# Learned estimates of DFT results for real and hypothetical materials (not calculations)

Compound & Symmetry & Method & Result \\
\hline
rhombohedral calcium monouranate & - & ML-r2SCAN+U shifted to the HSE06 gap & ideal PCE at 0.5 μm absorber thickness (direct transitions only) 0 % \\
Ga$_{3}$Y & Pm-3m & ML-DFT-r2SCAN & total magnetic moment per atom 0.00 μ_B/atom \\
tetrachlorostannane & P2$_{1}$/c & ML-r2SCAN+rVV10 & volume per atom 30 A^3/atom \\
Be$_{2}$Se$_{3}$Zn & Cc & ML-r2SCAN shifted to the HSE06 gap & birefringence Δn at long wavelengths 0.014 \\